ML estimates for materials that may not exist (not simulated directly):

Task: estimate the ML-r²SCAN with HSE06 band edges result for As replacing Sn (As_Sn) in SnZnCu2SeS3 in P1 (remark: further charges may be stable).
Answer: transition level above valence band (+1/0) 0.68 eV